Values estimated by a neural network for materials that may not exist:

We ran ML-HSE06 on BaMoO4 [I41/amd] and found that its predicted band gap is 5.5 eV.